Neural-network predictions for known or invented materials (not calculations).

ML-r²SCAN gives La6BiCa2K3 (space group Fddd, orthorhombic) an elastic constant (C11) of 32 GPa.

ML-r2SCAN shifted to the HSE06 gap predicts that K6RbPPt3O15 (space group P-1, triclinic) has a direct absorption at 589 nm of 1.2 per μm.